Task: estimate the ML-r2SCAN meta-GGA result for Ge4 Sc2 Zr3 (#62).
Answer: plasma energy ħω_p 1.82 eV

Q: What does ML-r2SCAN+rVV10 with HSE06 band edges give for I on Te's site in ScSiTe3 (P-31m) (remark: further charges may be stable)?
A: The donor level (0/+1) above E_v is 1.15 eV.

Task: estimate the ML-r2SCAN+rVV10 result for an orthorhombic antimony selenide (101)/trigonal tellurium (10-10) stack, coincidence cell 2 (remark: this method failed a lab check).
Answer: interface separation energy 0.25 J/m²

Task: estimate the ML-r2SCAN+U and HSE06 result for Ce2 Cr1 O6 V1 (#2).
Answer: ε_∞ 5.24

Q: What does ML-r2SCAN+rVV10 with HSE06 band edges give for a film of orthorhombic zirconium monosilicide (010) on hexagonal beryllium oxide (10-10), coincidence cell 3 (remark: this method failed a lab check)?
A: The Schottky barrier height for electrons is 4.98 eV.

Q: What does ML-r2SCAN meta-GGA give for Y4MnOSe6 (P63mc)?
A: The hole effective mass m_h* is 1.39 m_e.

Task: estimate the ML-r2SCAN meta-GGA result for the (-111) surface of YTiN2 (P1).
Answer: workfunction 2.26 eV

Q: What does an ML model of a dielectric-dependent hybrid + spin-orbit coupling give for SrZr0.25Hf0.75O3/K0.5Na0.5NbO3 on AgNbO3(001) (remark: this method failed a lab check)?
A: The conduction-band edge of the second layer above that of the first layer is -2.79 eV.